Estimated by a model fitted to DFT

{"formula": "α-quartz silicon(IV) oxide", "case": "missing Si atom neighboring vanadium in an interstitial position", "xc": "ML-predicted DFT-HSE06", "remark": "shallow levels aren't counted", "(-/2-) charge transition level above the VBM [eV]": 5.24}
{"formula": "Cu2O", "sg": "Pn-3m", "case": "Li_Cu-Cr_i pair", "xc": "surrogate HSE06", "binding energy in the neutral charge state [eV]": 0.21}
{"formula": "4H-SiC", "case": "O substituting for C next to substitutional Sr on the C sublattice", "xc": "surrogate HSE06", "remark": "shallow levels aren't counted", "location of ε(+2/+1) above the valence band edge [eV]": 1.18}
{"formula": "wurtzite GaN", "sg": "P63mc", "case": "complex of C replacing a Ga atom and a Re atom occupying a Ga site", "xc": "ML-HSE06", "remark": "shallow levels aren't counted", "transition level above valence band (+4/+3) [eV]": 0.37}